Ni(111) on YAlO3(010) (orthorhombic perovskite structure) by ML-r2SCAN+rVV10 (remark: this method failed a lab check) → ideal work of separation (W_sep) 2.14 J/m2
interface between osmium(0001) and potassium tantalate (110) by ML-r2SCAN+rVV10 (remark: this method failed a lab check) → ideal work of separation (W_sep) 1.17 J/m2
interface between chromium(110) and yttrium disilicate (111) by ML-r2SCAN+rVV10 (remark: this method failed a lab check) → ideal work of separation (W_sep) 1.55 J/m2
Pt3Sn(111) on NiGe(011) (MnP structure) by ML-r2SCAN+rVV10 (remark: this method failed a lab check) → ideal work of separation (W_sep) 2.54 J/m2